Estimates from a network trained on simulations (not first-principles results):

* PbCrF4(001) surface (#140), from the bulk band edges: ML-HSE06 ionisation energy 5.58 eV
* Ag2BeSiSe4 (#82), lithium incorporated on the beryllium sublattice, under the most favorable growth conditions for the defect: ML-r2SCAN with HSE06 band edges (remark: further charges may be stable) formation energy with the Fermi level at midgap -0.18 eV
* Ag4HgSi2S7 (#9): ML-HSE06 optical dielectric constant 5.90
* melt-quenched amorphous In-P-O (cation ratio In:P = 58:42): ML-r2SCAN+rVV10 (remark: a learned potential made the glass) volumetric mass density 4.96 g cm⁻³
* Ti5NiGe3(11-22) surface (#193): ML-r²SCAN surface energy γ 1.81 J/m²
* Ba7LaPd3 (Cm): ML-r²SCAN Drude plasma frequency 1.49 eV
* Ba2GdVO6 (Fm-3m): ML-r²SCAN electron effective mass m* 0.80 mₑ
* a-SiO2 covered by Pd3Cu: ML-r²SCAN (remark: a learned potential made the glass; this method failed a lab check) EWF 4.73 eV
* Dy7RhO12 (#9), oxygen monovacancy, under the most favorable growth conditions for the defect: ML-r2SCAN with HSE06 band edges (remark: further charges may be stable) formation energy with the Fermi level at midgap 2.67 eV
* K3Al2Sb3 (#63), niobium incorporated on the antimony sublattice, under the most favorable growth conditions for the defect: ML-r2SCAN+rVV10 with HSE06 band edges (remark: further charges may be stable) formation energy with the Fermi level at midgap 2.79 eV
* a-HfO2 covered by Pb3Sn: ML-r²SCAN (remark: a learned potential made the glass) rigid work of separation 0.28 J/m²
* Sn on amorphous HfSiO4: ML-r²SCAN (remark: a learned potential made the glass) rigid work of separation 0.26 J/m²
* NbAl3 on Si(111): ML-r2SCAN with HSE06 band edges (remark: this method failed a lab check) barrier height ΦBn 0.50 eV
* TiPdGe on β-Ga2O3(001): ML-r2SCAN with HSE06 band edges (remark: this method failed a lab check) barrier height ΦBn 0.06 eV
* C18H12Br2 (#14): ML-HSE06 estimated bandgap 3.18 eV
* Y3Sc5Pb2O14 (#9), Sc–Pb antisite pair, charge: 0: ML-r²SCAN swap energy ΔE_swap for two nearby atoms 1.55 eV